# Values estimated by a neural network for real and hypothetical materials (not simulated directly)

* Pd with H in solid solution (600 K): ML-r2SCAN free energy of segregation to grain boundaries -0.12 eV
* Ag with Sr in solid solution (550 K): ML-r2SCAN free energy of segregation to grain boundaries -0.92 eV
* Ir with Ru in solid solution (450 K): ML-r2SCAN free energy of segregation to grain boundaries -0.09 eV
* In in Pd at 700 K: ML-r2SCAN free energy of segregation to grain boundaries -0.10 eV
* Al with Y in solid solution (550 K): ML-r2SCAN free energy of segregation to grain boundaries -0.93 eV
* Ti with Ta in solid solution (900 K): ML-r2SCAN free energy of segregation to grain boundaries -0.20 eV
* Zn in Ni at 900 K: ML-r2SCAN free energy of segregation to grain boundaries -0.17 eV
* W with Ge in solid solution (450 K): ML-r2SCAN free energy of segregation to grain boundaries -1.53 eV
* Hf in Pd at 650 K: ML-r2SCAN free energy of segregation to grain boundaries -0.01 eV
* Ta with Y in solid solution (750 K): ML-r2SCAN free energy of segregation to grain boundaries -0.94 eV
* Al with Tl in solid solution (400 K): ML-r2SCAN free energy of segregation to grain boundaries -0.77 eV
* Al with Br in solid solution (800 K): ML-r2SCAN free energy of segregation to grain boundaries -1.60 eV
* Ag with H in solid solution (850 K): ML-r2SCAN free energy of segregation to grain boundaries 0.01 eV
* Re in Ta at 900 K: ML-r2SCAN free energy of segregation to grain boundaries -0.13 eV
* Al with Te in solid solution (650 K): ML-r2SCAN free energy of segregation to grain boundaries -1.08 eV
* Pd with P in solid solution (550 K): ML-r2SCAN free energy of segregation to grain boundaries -1.31 eV
* Al with Ga in solid solution (700 K): ML-r2SCAN free energy of segregation to grain boundaries -0.24 eV
* Mo with Na in solid solution (600 K): ML-r2SCAN free energy of segregation to grain boundaries -1.15 eV
* Cu with Te in solid solution (500 K): ML-r2SCAN free energy of segregation to grain boundaries -0.96 eV
* Mo with Ti in solid solution (500 K): ML-r2SCAN free energy of segregation to grain boundaries -0.12 eV
* Ti with Cu in solid solution (750 K): ML-r2SCAN free energy of segregation to grain boundaries -0.41 eV
* Ni with Ta in solid solution (500 K): ML-r2SCAN free energy of segregation to grain boundaries -0.52 eV
* Ag with K in solid solution (600 K): ML-r2SCAN free energy of segregation to grain boundaries -0.82 eV
* Mo with Ca in solid solution (650 K): ML-r2SCAN free energy of segregation to grain boundaries -1.46 eV